Estimated by a model fitted to DFT

Compound	Method	Remark	Work of separation [J/m^2]
TiAl(101)/BeO(11−20) interface	estimated r2SCAN+rVV10	this method failed a lab check: a work of adhesion's change between two substrates	0.9